Formula; Symmetry; Case; Functional; Result
rubidium tetrafluoroaluminate (RbAlF₄); Cmcm; -; ML-DD-r2SCANH with spin-orbit coupling; predicted energy gap 11.26 eV
Be₂OSe; I4̄2d; (1 0 2) surface; ML-r2SCAN+rVV10; surface energy γ 0.84 J m⁻²